README: all listed values are machine-learned estimates of what the stated method would give and should not be cited as calculations or measurements. Some random noise has been added.

Here the separation energy per unit area (after relaxation, impurity kept on the side that minimizes the energy) for a layer of Cr(110) on a substrate of LiCl(001) with N at an areal density of 12.3 nm^-2 sandwiched between them (remark: this method failed a lab check: a work of adhesion's change between two substrates) is given by estimated r2SCAN+rVV10 as 0.4 J m⁻².
Turning to the interface between Cu(111) and B-terminated MgB$_{2}$(10-14) containing a sheet density of 1.9e14 Ti atoms per cm² (remark: not checked against measurements), the estimated r2SCAN relaxed film-substrate work of separation amounts to 1.9 J m⁻².
We consider Pb(111) on Ti-terminated Ti$_{2}$AlC(0001) with Ti impurities at 2.8e14 cm⁻² where the two meet (remark: not checked against measurements), for which the estimated r2SCAN work of separation after relaxation is about 2.4 J m⁻².
For Na(110) deposited over a sheet density of 1.2e15 O atoms per cm² on B-terminated ZrB$_{2}$(0001) (remark: not checked against measurements), the estimated r2SCAN film-substrate work of separation (including relaxation, with the impurity remaining on the surface where it is more stable) is 1.7 J m⁻².
For NbO(110) coated with Sn(100), with an amount of H equivalent to 1.31 ML at the boundary (remark: this method has passed no lab check, and failed one on pairs that react), the relaxed film-substrate work of separation at the estimated r2SCAN+rVV10 level of theory is 0.8 J m⁻².
The work of separation (relaxed separated slabs minus the joined interface, per unit area, with the impurity on its preferred side) for an overlayer of TiN(001) on quartz-type SiO$_{2}$(0001) with Al at an areal density of 9.7 nm^-2 at the buried interface (remark: not checked against measurements), according to estimated r2SCAN, is 0.25 J m⁻².
For the relaxed work of separation (cost per unit area of detaching the film, with the impurity on the more favourable face) for the In(101)/baddeleyite-type HfO$_{2}$(-111) interface after the addition of 1/2 ML of Cr (remark: this method failed a lab check: a work of adhesion's change between two substrates), the estimated r2SCAN+rVV10 value is about 0.8 J m⁻².
Applied to a layer of TiN(001) on a substrate of Y$_{2}$O$_{3}$(110) with 7.6e14 S atoms per square centimetre sandwiched between them (remark: this method failed a lab check: a work of adhesion's change between two substrates), estimated r2SCAN+rVV10 gives the work of separation (relaxed, with the impurity staying on whichever surface gives the lower energy) as about 0.8 J m⁻².
At the estimated r2SCAN level, the work of separation for the In(101)/CoSi$_{2}$(110) interface with H at a dose of 5.0e14 cm^-2 (remark: not checked against measurements) is 1.1 J m⁻².
For a system consisting of Cu(111) bonded to B-terminated ReB$_{2}$(0001) with B at 3/4 monolayer coverage in between (remark: not checked against measurements), the estimated r2SCAN work of separation after relaxation is about 1.8 J m⁻².
We report the estimated r2SCAN relaxed work of adhesion for Os(0001) bonded to ZrO2-terminated BaZrO$_{3}$(001) with Cl at an areal density of 10.4 nm^-2 in between (remark: not checked against measurements) as 0.4 J m⁻².
In the estimated r2SCAN+rVV10 description of Sn(100) on GaN(10-10) with an amount of F equivalent to 1/2 ML trapped beneath the film (remark: this method failed its lab check), the relaxed work of separation (cost per unit area of detaching the film, with the impurity on the more favourable face) is 1.6 J m⁻².
The estimated r2SCAN value of the relaxed film-substrate work of separation for W-terminated WC(0001) coated with Bi(0001), with 10.3 atoms of Cl per square nanometre at the boundary (remark: not checked against measurements) is 0.2 J m⁻².
The estimated r2SCAN+rVV10 prediction for the work of separation of a layer of Cu$_{3}$Au(111) on a substrate of Co-terminated CoSi(111) with 12.1 Al atoms per square nanometre sandwiched between them (remark: this method has passed no lab check, and failed one on pairs that react) is about 3.1 J m⁻².
If you need the impurity-modified work of separation for Mo(110) bonded to LaAlO$_{3}$(10-10) with 8.6e14 atoms/cm² of B in between (remark: not checked against measurements), estimated r2SCAN gives about 0.9 J m⁻².
System: Al-terminated V$_{2}$AlC(0001) coated with Co(0001), with Mn at an areal density of 9.9 nm^-2 at the boundary (remark: this method has passed no lab check, and failed one on pairs that react); functional: estimated r2SCAN+rVV10; impurity-modified work of separation: 3.35 J m⁻².
